Machine-learning estimates

Formula & Functional & Remark & n-type Schottky barrier height [eV] \\
\hline
Be contact on ZnO(000$\bar{1}$) & ML-r2SCAN with HSE06 band edges & this method failed a lab check & -0.2 \\
MgCu$_{2}$ contact on InP(110) & ML-r2SCAN with HSE06 band edges & this method failed a lab check & 0.2 \\
ZrNi$_{3}$ contact on c-BN(110) & ML-r2SCAN with HSE06 band edges & this method failed a lab check & 3.0 \\
Nb$_{3}$In contact on ZnO(0001) & ML-r2SCAN with HSE06 band edges & this method failed a lab check & -0.6 \\
NbS contact on Si(001), with Sn segregation & ML-r2SCAN with HSE06 band edges & this method failed a lab check & 0.3 \\
CrSi on Si(110), with segregated Pd & ML-r2SCAN with HSE06 band edges & this method failed a lab check & 0.6 \\
LaSn$_{3}$ contact on AlGaN$_{2}$(0001) & ML-r2SCAN with HSE06 band edges & this method failed a lab check & 1.6 \\
ScZn contact on GaN(000$\bar{1}$) & ML-r2SCAN with HSE06 band edges & this method failed a lab check & 0.4 \\
Ca$_{5}$Sb$_{3}$ contact on AlN(000$\bar{1}$) & ML-r2SCAN with HSE06 band edges & this method failed a lab check & 2.6 \\
Pt$_{7}$Cu contact on In$_{2}$AsP(110) & ML-r2SCAN with HSE06 band edges & this method failed a lab check & 0.0 \\
TiH$_{2}$ contact on 4H-SiC(0001) & ML-r2SCAN with HSE06 band edges & this method failed a lab check & 0.6 \\
Mo$_{3}$S$_{4}$ contact on Si(001) & ML-r2SCAN with HSE06 band edges & this method failed a lab check & 0.4 \\
CaBi$_{2}$ contact on InGaP$_{2}$(110) & ML-r2SCAN with HSE06 band edges & this method failed a lab check & 0.8 \\
LaZn$_{4}$ contact on 3C-SiC(001) & ML-r2SCAN with HSE06 band edges & this method failed a lab check & 0.5 \\
CoGa$_{3}$ contact on α-Ga$_{2}$O$_{3}$(0001) & ML-r2SCAN with HSE06 band edges & this method failed a lab check & 1.0 \\
Ti3Cu4 on 6H-SiC(0001) & ML-r2SCAN with HSE06 band edges & this method failed a lab check & 0.9 \\
Rh2Si on AlGaN2(0001) & ML-r2SCAN with HSE06 band edges & this method failed a lab check & 2.0 \\
LaB$_{6}$ contact on H-terminated diamond(001) & ML-r2SCAN with HSE06 band edges & this method failed a lab check & 4.3 \\
IrSn contact on 4H-SiC(000$\bar{1}$) & ML-r2SCAN with HSE06 band edges & this method failed a lab check & 1.4 \\
VZn$_{3}$ contact on InAs(110) & ML-r2SCAN with HSE06 band edges & this method failed a lab check & -0.4 \\
RhBi$_{2}$ contact on Si(111) & ML-r2SCAN with HSE06 band edges & this method failed a lab check & 0.6 \\
PdSn$_{4}$ contact on AlGaN$_{2}$(000$\bar{1}$) & ML-r2SCAN with HSE06 band edges & this method failed a lab check & 2.2 \\
PdCoO$_{2}$ contact on AlGaN$_{2}$(0001) & ML-r2SCAN with HSE06 band edges & this method failed a lab check & 1.5 \\
PtCoO$_{2}$ contact on diamond(001) & ML-r2SCAN with HSE06 band edges & this method failed a lab check & 3.7 \\